Estimated by a model fitted to DFT

According to surrogate r2SCAN+rVV10, a CsCl-type ThTe (110)/α-W (110) stack has a work of separation (WoS) of 2.96 J m-2.
At the surrogate r2SCAN+rVV10 level, a cubic Ir (100)/rhombohedral Ba2BiSbO6 (01-12) stack (remark: this method failed a lab check: work of separation) shows a work of separation (WoS) of 1.02 J m-2.